Estimated by a model fitted to DFT

Formula & Functional & Remark & Work of separation [J/m²] \\
\hline
I4/mmm Hf3Te2(001) on Fd-3m PrMg2(111) & ML-estimated r²SCAN+rVV10 & - & 1.12 \\
Fm-3m CoSi2(111) on Fm-3m Pt(111) & ML-estimated r²SCAN+rVV10 & - & 4.3 \\
orthorhombic ZrGeTe$_4$(010) with a rhombohedral Cs$_2$O(0001) overlayer & ML-estimated r²SCAN+rVV10 & - & 0.29 \\
tetragonal NbP(001) with a face-centered cubic Al(100) overlayer & ML-estimated r²SCAN+rVV10 & - & 3.6 \\
MgCu2-type NdPt$_2$(110) with a face-centered cubic Au(111) overlayer & ML-estimated r²SCAN+rVV10 & - & 2.6 \\
hexagonal MgB$_2$(10$\bar{1}$0) with a tetragonal BaNb$_4$O$_6$(100) overlayer & ML-estimated r²SCAN+rVV10 & - & 3.78 \\
cubic Sc$_4$C$_3$(110) with a trigonal TiSe$_2$(0001) overlayer & ML-estimated r²SCAN+rVV10 & this method failed a lab check: work of separation & 2.37 \\
hexagonal NbAu$_2$(10$\bar{1}$0) with a tetragonal Mo$_3$B$_2$(110) overlayer & ML-estimated r²SCAN+rVV10 & - & 5.67 \\
tetragonal CuGaS$_2$(110) with an orthorhombic RbO(001) overlayer & ML-estimated r²SCAN+rVV10 & - & 0.31 \\
trigonal TiSe$_2$(0001) with a cubic RuAl(110) overlayer & ML-estimated r²SCAN+rVV10 & - & 1.58 \\
Ibam SiSe2(010) on Immm Li2PdO2(001) & ML-estimated r²SCAN+rVV10 & - & 0.25 \\
P6/mmm LaZn5(0001) on P6/mmm MgB2(0001) & ML-estimated r²SCAN+rVV10 & - & 4.17 \\
P63/mmc Co(0001) on P42/mnm RuO2(110) & ML-estimated r²SCAN+rVV10 & - & 2.45 \\
rhombohedral KDyS$_2$(10$\bar{1}$4) with a rhombohedral BaGeF$_6$(01$\bar{1}$2) overlayer & ML-estimated r²SCAN+rVV10 & - & 0.57 \\
Fm-3m Au(111) on Pnma Ca2Si(001) & ML-estimated r²SCAN+rVV10 & this method failed a lab check: work of separation & 2.15 \\
trigonal BaMg$_2$Sb$_2$(0001) with a rhombohedral KYS$_2$(0001) overlayer & ML-estimated r²SCAN+rVV10 & - & 0.24 \\